Neural-network predictions.

crystal	symmetry	method	mean acoustic wave velocity [km/s]
CdP2PbSe6	P-4n2, tetragonal	ML-r2SCAN	1.7
ScMn2Ga3Sn5	P6/mmm, hexagonal	ML-r2SCAN	2.5